Machine-learning estimates, not calculations

Q: What does estimated hybrid DFT (HSE06) give for As on Hf's site next to Nb on Hf's site in monoclinic HfO2 (space group P21/c) (remark: shallow levels aren't counted)?
A: The (0/-1) thermodynamic transition level above the valence band edge is 4.03 eV.